Surrogate-model predictions

formula	space group	case	functional	remark	result
zincite (ZnO)	-	native Zn interstitial neighboring Ge at the Zn position (Zn_i–Ge_Zn)	surrogate HSE06 hybrid DFT	-	binding energy (positive if they attract) (Ge_Zn(+2) + Zn_i(+2) → Ge_Zn–Zn_i(+4)) -1.79 eV
zinc-blende ZnSe	F-43m	Si at the Se position neighboring O at the Se position (Si_Se–O_Se)	ML-estimated HSE06 hybrid DFT	-	binding energy (positive if they attract) (O_Se(0) + Si_Se(0) → O_Se–Si_Se(0)) 0.31 eV
rhombohedral LaAlO3	-	Na at the Al position neighboring Ca at the La position (Na_Al–Ca_La)	surrogate HSE06 hybrid DFT	-	binding energy (positive if they attract) (Ca_La(-1) + Na_Al(-2) → Ca_La–Na_Al(-3)) -0.16 eV
4H-SiC	P63mc	Y at the Si position neighboring Ga at the C position (Y_Si–Ga_C)	ML-predicted HSE06 hybrid DFT	-	binding energy (positive if they attract) (Ga_C(+1) + Y_Si(+1) → Ga_C–Y_Si(+2)) 1.82 eV
α-quartz SiO2	P3221	H at an interstitial site neighboring Al at the Si position (H_i–Al_Si)	surrogate HSE06 hybrid DFT	-	binding energy (positive if they attract) (Al_Si(-1) + H_i(-1) → Al_Si–H_i(-2)) -0.9 eV
Ge-I	-	lattice vacancy neighboring substitutional Zn (V_Ge–Zn_Ge)	estimated HSE06 hybrid DFT	shallow levels aren't counted	transition level above valence band (-2/-3) 0.64 eV
monoclinic HfO2	P21/c	C on Hf's site next to Fe on Hf's site	ML-estimated HSE06 hybrid DFT	-	binding energy (positive if they attract) (C_Hf(-2) + Fe_Hf(-2) → C_Hf–Fe_Hf(-4)) -0.11 eV
bixbyite In2O3	Ia-3	Mo at the In position neighboring Be at the In position (Mo_In–Be_In)	ML-predicted HSE06 hybrid DFT	-	binding energy (positive if they attract) (Fermi level at the conduction band's bottom) 0.75 eV
rutile GeO2	P42/mnm	Se on O's site next to Y on Ge's site	ML-predicted HSE06 hybrid DFT	-	binding energy (positive if they attract) (Se_O(+4) + Y_Ge(+1) → Se_O–Y_Ge(+5)) 2.76 eV
corundum Al2O3	-	Lu diffusing interstitially, triply positive	ML-predicted HSE06 hybrid DFT	-	migration barrier 4.01 eV
diamond-cubic Si	-	Al diffusing interstitially, triply positive	ML-r2SCAN meta-GGA	-	migration barrier 1.24 eV
alpha-GaN	-	Mn at an interstitial site neighboring Na at the Ga position (Mn_i–Na_Ga)	ML-HSE06 hybrid DFT	shallow levels aren't counted	transition level above valence band (+2/+1) 0.27 eV
hexagonal La2O3	-	Cl at an interstitial site neighboring Sr at the La position (Cl_i–Sr_La)	estimated HSE06 hybrid DFT	shallow levels aren't counted	transition level below conduction band (+1/0) 4.62 eV
monoclinic ZrO2	-	Zn diffusing interstitially, net charge 0	ML-estimated r2SCAN meta-GGA	-	migration barrier 2.2 eV
β-Si3N4	P63/m	vacancy on the N sublattice neighboring a vacancy on the N sublattice (V_N–V_N)	ML-HSE06 hybrid DFT	-	binding energy (positive if they attract) (Fermi level at mid-gap) 1.67 eV
C	Fd-3m	Bi on C's site next to Sn on C's site	ML-estimated HSE06 hybrid DFT	-	binding energy (positive if they attract) (Bi_C(0) + Sn_C(0) → Bi_C–Sn_C(0)) -1.32 eV
zinc-blende GaAs	F-43m	Cl on As's site next to P on As's site	ML-estimated HSE06 hybrid DFT	shallow levels aren't counted	transition level below conduction band (+2/0) 0.43 eV
zinc-blende GaSb	-	C–vacancy pair moving on the Ga sublattice, doubly negative	ML-estimated r2SCAN meta-GGA	-	migration barrier 2.28 eV
garnet Y3Al5O12	-	Te diffusing interstitially, net charge 0	ML-predicted r2SCAN meta-GGA	-	migration barrier 0.6 eV
Cu2O	Pn-3m	Hf at the Cu position neighboring C at the O position (Hf_Cu–C_O)	ML-estimated HSE06 hybrid DFT	-	binding energy (positive if they attract) (between neutral defects) 1.95 eV
wurtzite AlN	P63mc	Mn at an interstitial site neighboring Mn at an interstitial site (Mn_i–Mn_i)	ML-HSE06 hybrid DFT	-	binding energy (positive if they attract) (Fermi level at the valence band's top) -2.79 eV
zinc-blende InP	F-43m	Ni at an interstitial site neighboring Ba at the In position (Ni_i–Ba_In)	surrogate HSE06 hybrid DFT	shallow levels aren't counted	transition level below conduction band (+1/0) 0.7 eV
ordered Hf0.5Zr0.5O2	Pc	native O interstitial neighboring Si at the Zr position (O_i–Si_Zr), long-range-ordered alloy	ML-HSE06 hybrid DFT	shallow levels aren't counted	transition level above valence band (+2/+1) 1.08 eV
rutile TiO2	-	Zr diffusing interstitially, doubly positive	estimated r2SCAN meta-GGA	-	migration barrier 1.66 eV